ML estimates (not simulated directly).

1. Al2SiGeO7 (P-4m2): ML-DFT (r2SCAN) mean lattice thermal conductivity with one isotope of each element at 300 K by the Boltzmann equation in r2SCAN 31.2 W/(m K)